According to ML-HSE06+D3, Ga7AlSb8 (F-43m, #216) has a net magnetic moment μ of 0.000 Bohr magnetons per atom. At the ML-DFT (r2SCAN) level, HfSc5 (C2/m, #12) shows a total solar absorptance of an opaque surface of 45.1 %. According to ML-r2SCAN+rVV10, Mn3GaSb5Te2IrRu (P4/mmm, #123) has an rms electron group velocity at EF of 3.91 ×10⁵ m/s. At the ML-r2SCAN+rVV10 level, Se2MgSbP (Cmc21) (at 300 K) shows a percentage share of four-phonon interactions in the scattering of heat-conducting phonons of 11.3.